Estimated by a model fitted to DFT

* cubic FeNi₃(110) on a hexagonal MoC(112̄0) substrate: ML-r2SCAN+rVV10 ideal work of separation (W_sep) 4.2 J/m2
* CuZn(110)/RuO₂(101) interface: ML-r2SCAN+rVV10 (remark: this method has passed no lab check, and failed one on pairs that react) separation work 2 J/m2